Estimated by a model fitted to DFT

HfZrO4 (Pc), In_Hf substitutional defect as a nearest neighbour of a single C atom replacing O, an ordered alloy / ML-predicted HSE06 (remark: shallow levels aren't counted) / energy of the +5/+3 transition above the valence band top: 2.56 eV
hafnon, HfSiO4, Se at an O site paired with an extra, interstitial Cl atom / ML-predicted HSE06 (remark: shallow levels aren't counted) / transition level above valence band (-1/-3): 6.94 eV